# Neural-network predictions for materials that may not exist (not simulated directly)

* GdIrSi3 in Imm2: ML-r²SCAN elastic constant C11 217 GPa
* Te3P4O6F6 in R3: ML-r2SCAN+U and HSE06 absolute value of the hydrostatic piezoelectric charge coefficient 8.2 pC/N
* hexagonal AuSn(10-10)/InSe(0001) (P-6m2): ML-r2SCAN+rVV10 smallest cross-interface atomic separation 3.1 Å
* cubic Mo3Ge(110)/6H SiC(0001)B: ML-r2SCAN+rVV10 smallest cross-interface atomic separation 2.1 Å
* Pd2Y9La4Se4 in P-1: ML-r²SCAN intensity reflection coefficient at 450 nm 39 %
* Sn2BeMgP4 in I-4: ML-r²SCAN electronic band gap at the r2SCAN level without SOC 1.5 eV
* Ni3Ba8S in R-3m: ML-r2SCAN+rVV10 minimum Drude plasma frequency over polarization directions 1.6 eV
* TeMoO6 in P2_1/c: ML-r2SCAN + spin-orbit coupling spin-splitting coefficient α for conduction electrons 0.000 eV Å
* MoRh2Se2S in I4mm: ML-r2SCAN+rVV10 imaginary part of the dielectric constant due to interband transitions at 0.75 eV 17
* AuZn5MgSr2 in P6_3mc: ML-r²SCAN square root of the mean-square Fermi velocity 5.2 ×10⁵ m/s
* Sr2RaBaF8 in Cm: ML-r²SCAN bulk/shear modulus ratio 2.4
* TiAsPSe6 in R3: ML-r²SCAN largest squared electromechanical coupling coefficient for thickness vibration 0.5 %
* Nb2Sc2C3 in R-3m: ML-r²SCAN dielectric loss factor ε″ at 633 nm wavelength 15
* CrGaMnO4 in P4_122: ML-r2SCAN+U and HSE06 largest longitudinal piezoelectric charge coefficient 0 pC/N
* MnRb6Te4 in P6_3mc: ML-r2SCAN+rVV10 and HSE06 maximum longitudinal piezoelectric voltage coefficient g_33* 345 mV m/N
* Pt3Rh3B2 in Cmcm: ML-r²SCAN ħω_p (max) 4.9 eV